Crystal & Symmetry & Theory & Remark & Result \\
\hline
rhombohedral Y₂Mn₂Fe₁₅ & R3̄m & ML-r²SCAN & - & shear modulus μ 61 GPa \\
La₂Sn₅ on a β-Ga₂O₃ (100) substrate & - & ML-r2SCAN with HSE06 band edges & this method failed a lab check & n-type barrier height 0.3 eV \\
triclinic KRb₃In₄S₈ & P1̄ & ML-r²SCAN & - & ion-clamped dielectric constant (r²SCAN) 4.1 \\
IrO₂ (110)/cubic CdS (100) junction & - & ML-r2SCAN+rVV10 & this method failed a lab check & interfacial work of separation 1.7 J m-2 \\